Estimates for ideal, clean interfaces

When Pt(111) bonded to LiTaO3(11−20) is calculated with estimated r2SCAN+rVV10 (remark: this method failed a lab check: a work of adhesion's change between two substrates), the work of separation is 1.33 J/m².
When Ta2N(0001) on SnTe(100) is calculated with estimated r2SCAN+rVV10 (remark: this method failed a lab check: work of separation), the work of separation is 2.71 J/m².